A fitted model's guesses for known or invented materials (not first-principles results).

[ML-r²SCAN+rVV10] Ag2Se (P4/nmm): real part of the relative permittivity at 633 nm = 11.5
[ML-r2SCAN meta-GGA] Sr4Au3Sn (Pmm2, no. 25): real part of the relative permittivity at 633 nm = -3.3
[ML-r²SCAN+rVV10] SrFeC (P4/nmm): real part of the relative permittivity at 633 nm = -1.2
[ML-r2SCAN meta-GGA] Mg5Tl6Re5Bi4O30 (I4/mmm): real part of the relative permittivity at 633 nm = 5.5
[ML-r2SCAN meta-GGA] Nb6NiCu (Pm-3, no. 200): real part of the relative permittivity at 633 nm = -11.8
[ML-r2SCAN meta-GGA] BaHfInSb (Amm2, no. 38): real part of the relative permittivity at 633 nm = 8.0
[ML-r2SCAN meta-GGA] Hf6AuAs2 (P-62m, no. 189): real part of the relative permittivity at 633 nm = 2.1
[ML-r2SCAN meta-GGA] SrLaMg2Ga2Au4 (I-4m2): real part of the relative permittivity at 633 nm = -8.6
[ML-r2SCAN meta-GGA] Mg8Ag2Sn (Imm2): real part of the relative permittivity at 633 nm = -22.4
[ML-r2SCAN meta-GGA] Mg14CuSn (P-6m2): real part of the relative permittivity at 633 nm = -33.5
[ML-r2SCAN meta-GGA] CdPt3O4 (Pm-3n, no. 223): real part of the relative permittivity at 633 nm = 4.1
[ML-r2SCAN meta-GGA] ZrNiGa5 (P4/mmm, no. 123): real part of the relative permittivity at 633 nm = 0.4
[ML-r2SCAN meta-GGA] Ca2CuSn6 (Amm2, no. 38): real part of the relative permittivity at 633 nm = -8.3
[ML-r2SCAN meta-GGA] HfTa5Mn2Cu6Ru6 (R-3m, no. 166): real part of the relative permittivity at 633 nm = 7.2
[ML-r2SCAN meta-GGA] La2Pd4Ge3As (P-4m2, no. 115): real part of the relative permittivity at 633 nm = -3.6
[ML-r2SCAN meta-GGA] Hf2CuAs (P4/mmm, no. 123): real part of the relative permittivity at 633 nm = 3.0
[ML-r2SCAN meta-GGA] Pt5Ge3S (P63/mcm, no. 193): real part of the relative permittivity at 633 nm = 2.5
[ML-r2SCAN meta-GGA] TiNb2Rh9 (P4/mmm, no. 123): real part of the relative permittivity at 633 nm = 9.3
[ML-r2SCAN meta-GGA] ScMnGa5Co7 (C2/m, no. 12): real part of the relative permittivity at 633 nm = 4.9
[ML-r2SCAN meta-GGA] Y20Ni2C5S10N3 (I4/mmm, no. 139): real part of the relative permittivity at 633 nm = 2.6
[ML-r2SCAN meta-GGA] Li4MgSi2 (R-3m): real part of the relative permittivity at 633 nm = 11.1
[ML-r2SCAN meta-GGA] La3Ga9Ni4Pd2 (I4/mmm, no. 139): real part of the relative permittivity at 633 nm = -3.2
[ML-r2SCAN meta-GGA] RhPd5Sn2 (Pbam, no. 55): real part of the relative permittivity at 633 nm = -8.5
[ML-r2SCAN meta-GGA] CaLa3Au2 (Pmc21, no. 26): real part of the relative permittivity at 633 nm = -8.0
[ML-r2SCAN meta-GGA] Sc4Cu2PtNi (R-3m, no. 166): real part of the relative permittivity at 633 nm = -2.8
[ML-r2SCAN meta-GGA] Ta4RhPd3 (Pmmm, no. 47): real part of the relative permittivity at 633 nm = -10.6
[ML-r2SCAN meta-GGA] YPdPtAl2 (P-4m2, no. 115): real part of the relative permittivity at 633 nm = -10.2
[ML-r2SCAN meta-GGA] Ta2CoRh (P4/mmm, no. 123): real part of the relative permittivity at 633 nm = -0.1
[ML-r2SCAN meta-GGA] Ca3NiSi2 (Pnma, no. 62): real part of the relative permittivity at 633 nm = 2.1
[ML-r2SCAN meta-GGA] Ca3La3Pd (I4/mcm): real part of the relative permittivity at 633 nm = -8.9
[ML-r2SCAN meta-GGA] Nb3FeAu14 (P-62m, no. 189): real part of the relative permittivity at 633 nm = -3.8
[ML-r2SCAN meta-GGA] Y4HfInP4Rh10 (P4/mbm): real part of the relative permittivity at 633 nm = 2.2